AlMgAg2F7 (Imma, #74) was studied in ML-r²SCAN, where its r2SCAN gap without the coupling equals 2.47 eV.
Nb2Ca2O7 (Cmcm, #63) was studied in ML-r²SCAN, where its r2SCAN gap without the coupling equals 2.90 eV.
Within ML-r²SCAN, RaCo2O4 (Pmmn) is found to have a r2SCAN gap without the coupling of 1.63 eV.
Within ML-r²SCAN, InP2 (Pnnm, #58) is found to have a r2SCAN gap without the coupling of 0.54 eV.
NaLi2La12Au3O24 (Cmmm) was studied in ML-r²SCAN, where its r2SCAN gap without the coupling equals 2.33 eV.
K3As7H6S24 (C2/c, #15) was studied in ML-r²SCAN, where its r2SCAN gap without the coupling equals 2.26 eV.
Al3AsTe3 (Cm, #8) was studied in ML-r²SCAN, where its r2SCAN gap without the coupling equals 0.89 eV.
Cu2SiS3 (Fdd2, #43) was studied in ML-r²SCAN, where its r2SCAN gap without the coupling equals 1.50 eV.
Within ML-r²SCAN, BaLiB3O6 (C2221, #20) is found to have a r2SCAN gap without the coupling of 5.55 eV.
Rb3Cs21H16Se4 (P4/nmm, #129) was studied in ML-r²SCAN, where its r2SCAN gap without the coupling equals 2.43 eV.
Within ML-r²SCAN, C22H19ClOTc (P1, #1) is found to have a r2SCAN gap without the coupling of 2.10 eV.
AgRhSnS4 (Imma) was studied in ML-r²SCAN, where its r2SCAN gap without the coupling equals 1.05 eV.
Within ML-r²SCAN, Tl3Y2SbTe6 (C2/m) is found to have a r2SCAN gap without the coupling of 0.61 eV.
PbLi2GeSe2S2 (C2, #5) was studied in ML-r²SCAN, where its r2SCAN gap without the coupling equals 2.10 eV.
Within ML-r²SCAN, Nb2O5 (Pmmn, #59) is found to have a r2SCAN gap without the coupling of 2.58 eV.
Within ML-r²SCAN, Ga2Te3 (Cc, #9) is found to have a r2SCAN gap without the coupling of 0.89 eV.